Approximate values: calculated results with some random noise added.

For the binding energy (positive if they attract) (between neutral defects) of Cd_Ga–O_N in hexagonal gallium(III) nitride, approximate HSE06 yields 3.87 eV.
Using approximate HSE06, we find that the metastable transition level above valence band (-2/-3) for C on Si's site in beta-Si3N4 (P63/m) is about 5.62 eV.
Estimated work of separation for R-3c LaAlO3(11-20) on R-3c PrAlO3(10-14) (approximate r2SCAN+rVV10): 3.87 J/m².
Turning to Be replacing Al or Ga at the interface of AlAs grown on GaAs(001) (1.56×10¹⁴ cm⁻²), the approximate HSE06 segregation energy (from the interior of GaAs) amounts to about 0.0 eV.
In the case of fcc aluminum (100) on orthorhombic Sr3P4 (110) (remark: this method failed a lab check: work of separation), the work of separation from approximate r2SCAN+rVV10 is about 0.9 J/m².
Evaluating the hole barrier from the lower sheet into the upper for MoSeTe on MoSe2 (remark: this method failed a lab check: barrier for holes) with approximate r2SCAN+rVV10 with HSE06 band edges gives -0.38 eV.
Applied to substitutional Al on Si site 1 of plane 3, with 4 Si nearest neighbors, in sample 11 of an amorphous Ti0.50Si0.50 contact to Si, approximate HSE06 (Ansatz, unrelaxed, k points: 2) gives the shift of the electron barrier as 0.4 eV.
